This document contains no calculations or measurements, only machine-learned estimates of what each named method would give. Some random noise has been added.

Going by surrogate hybrid DFT (HSE06), the binding energy (positive if they attract) (between neutral defects) for the Si_O–Agᵢ pair in rutile SnO₂ should be 1.7 eV.
As for Be on Ge's site next to Sb on Si's site in zinc-blende SiGe (F-43m, an ordered alloy), the complex binding energy (> 0 is attractive) for neutral defects with surrogate hybrid DFT (HSE06) comes out at 1.6 eV.
According to surrogate DFT (r2SCAN), the work of separation after relaxation for Rh(001) on O-terminated PdCoO$_{2}$(0001) (delafossite structure) with Cl at a coverage of 0.64 ML where the two meet (remark: not checked against measurements) equals about 0.1 J m-2.
Our surrogate r²SCAN+rVV10 estimate of the work of separation for CoAl(110) in contact with B-terminated ScB$_{2}$(0001) (aluminium diboride structure) across an interface containing S at an areal density of 12.9 nm^-2 (remark: this method has passed no lab check, and failed one on pairs that react) is 1.4 J m-2.
Surrogate hybrid DFT (HSE06) total complex binding energy (summed formation energies of the neutral constituents minus that of the neutral cluster) for a dopant-vacancy complex of composition In2B2V in diamond-cubic Ge (Fd-3m): about 2.02 eV.
Q: What is the surrogate hybrid DFT (HSE06) total binding energy (neutral cluster relative to all its separate neutral parts, positive if bound) for the Te2Be2V complex in Si? A: about 9.3 eV.
For a system consisting of a pair made of a germanium dopant on a calcium site and oxygen in an interstitial position in fluorite CaF<sub>2</sub>, the surrogate hybrid DFT (HSE06) pairing energy for neutral pair from neutral constituents (isolated defects minus complex) is about 6.8 eV.
For the ScB$_{2}$/Si(100) heterointerface hosting substitutional Sn (remark: an idealized interface), the surrogate DFT (r2SCAN) solute segregation energy (energy with the dopant at its preferred interface site less that with it in the semiconductor) is -0.4 eV.
With the surrogate DFT (r2SCAN) functional, the interfacial segregation energy (energy at the preferred interface site, taking the semiconductor interior as zero) for one W atom in an interstitial position placed at the Nb$_{5}$Si$_{3}$-on-SiGe(100) interface (remark: an idealized interface) works out to about -2.9 eV.
When the (Hf_{i}–Mn_{i}) defect complex in zinc-blende GaSb is treated with surrogate hybrid DFT (HSE06), the complex binding energy (neutral pair from neutral constituents, isolated defects minus complex) is 1.51 eV.
Modelling substitutional Bi in the interfacial region of NbC/Si(100) (remark: an idealized interface) with surrogate DFT (r2SCAN), one finds that the energy of segregation (dopant at the optimal interface site minus dopant in the semiconductor) is about -0.65 eV.
The short answer is that the surrogate hybrid DFT (HSE06) pair binding energy (neutral pair from neutral constituents, energy released on pairing) for a pair made of a B interstitial and Ba at the Be position (B_i–Ba_Be) in bromellite (BeO) is 1.5 eV.
